Machine-learning estimates, not calculations

{"formula": "TaP(101) (I41md)/Zr5Te4(110) (I4/m) junction", "xc": "ML-predicted r2SCAN+rVV10", "work of separation [J/m^2]": 1.54}